{"compound": "LaPdCuGa2", "space_group": "No. 129", "system": "(103) facet", "method": "ML-r²SCAN", "work function φ [eV]": 3.76}
{"compound": "SrZr4Al2C3", "space_group": "P-3m1", "system": "(11-20) surface", "method": "ML-r²SCAN", "work function φ [eV]": 2.99}
{"compound": "Be2Si", "space_group": "No. 225", "system": "(210) facet", "method": "ML-r²SCAN", "work function φ [eV]": 4.39}
{"compound": "Ti2WOs", "space_group": "No. 225", "system": "(331) facet", "method": "ML-r²SCAN", "work function φ [eV]": 4.27}
{"compound": "Ta4NiP", "space_group": "Pmc21", "system": "(010) surface", "method": "ML-r²SCAN", "work function φ [eV]": 4.22}
{"compound": "Ba7Ca14Ir6", "space_group": "No. 107", "system": "(001) facet", "method": "ML-r²SCAN", "work function φ [eV]": 2.51}
{"compound": "La4RhSe3", "space_group": "No. 63", "system": "(100) facet", "method": "ML-r²SCAN", "work function φ [eV]": 2.77}
{"compound": "La16C", "space_group": "No. 156", "system": "(0001) facet", "method": "ML-r²SCAN", "work function φ [eV]": 3.11}
{"compound": "Mg2Y7Te10", "space_group": "No. 166", "system": "(0001) facet", "method": "ML-r²SCAN", "work function φ [eV]": 3.74}
{"compound": "Y6Ta2Ti4N11", "space_group": "No. 59", "system": "(021) facet", "method": "ML-r²SCAN", "work function φ [eV]": 2.95}
{"compound": "Li3Al2", "space_group": "P4/mmm", "system": "(112) surface", "method": "ML-r²SCAN", "work function φ [eV]": 3.38}
{"compound": "Zr2Mo3C5", "space_group": "No. 194", "system": "(10-10) facet", "method": "ML-r²SCAN", "work function φ [eV]": 3.81}